Sr3SiO in Pm-3m, Tb on Sr's site by ML-r²SCAN with HSE06 band edges (remark: further charges may be stable; 4f levels left out) → transition level above valence band (+1/0) 0.31 eV